Surrogate-model predictions

- monoclinic Ga$_2$O$_3$, K$_{\mathrm{i}}$–Ti$_{\mathrm{Ga}}$: surrogate hybrid DFT (HSE06) (remark: shallow levels aren't counted) E(+/2+) - E$_{VBM}$ 3.13 eV
- α-Al$_2$O$_3$ (space group R$\bar{3}$c), O$_{\mathrm{i}}$–Ag$_{\mathrm{Al}}$: surrogate hybrid DFT (HSE06) pair binding energy (E$_F$ at the VBM, energy cost of separating the pair) 0.41 eV
- zinc-blende CSi, O$_{\mathrm{Si}}$–Lu$_{\mathrm{Si}}$: ML-estimated hybrid DFT (HSE06) (remark: shallow levels aren't counted) E(+/2+) - E$_{VBM}$ 0.02 eV
- monoclinic HfO2 (space group P21/c), As on O's site next to Na on Hf's site: ML-predicted hybrid DFT (HSE06) (remark: shallow levels aren't counted) E$_{CBM}$ - E(4−/3−) 2.11 eV
- wurtzite GaN, Ga$_{\mathrm{i}}$–Ag$_{\mathrm{Ga}}$: surrogate hybrid DFT (HSE06) (remark: shallow levels aren't counted) E(+/2+) - E$_{VBM}$ 0.13 eV
- tetragonal O$_2$Zr, interstitial niobium (Nb$_{\mathrm{i}}$) diffusion, charge state +5: surrogate DFT (r2SCAN) migration barrier 2.61 eV